strontium metavanadate (SrV2O6) [C2/m], (010) facet
functional: ML-r2SCAN+U
estimated gap at face: 3.01 eV

gold(III) phosphate (AuPO4) [C2/c], (11-1) facet
functional: ML-r2SCAN meta-GGA
estimated gap at face: 1.49 eV

ZnMn2Te6O15 [C2/c], (110) facet
functional: ML-r2SCAN+U
estimated gap at face: 2.64 eV

ZnMgBa2S4 [I-42m], (102) facet
functional: ML-r2SCAN meta-GGA
estimated gap at face: 2.53 eV

lead diselenide (PbSe2) [C2/m], (110) facet
functional: ML-r2SCAN+rVV10
estimated gap at face: 0.55 eV

Cs2RbPO4 [Imm2], (010) surface
functional: ML-r2SCAN meta-GGA
estimated gap at face: 3.29 eV

magnesium silicon phosphide (MgSiP2) [I-42d], (101) facet
functional: ML-r2SCAN meta-GGA
estimated gap at face: 0.99 eV

LuBTeO6 [P-31c], (0001) facet
functional: ML-r2SCAN meta-GGA
estimated gap at face: 3.07 eV